ML-r2SCAN with HSE06 band edges predicts that lanthanum-site magnesium in layered perovskite BaLa<sub>2</sub>In<sub>2</sub>O<sub>7</sub> (remark: further charges may be stable) has a (0/1-) acceptor level above the valence band of 0.6 eV.